Properties predicted by machine learning

Ti₂Bi₄O₁₃ (C2/m) by ML-r²SCAN -> bulk modulus B_0 131 GPa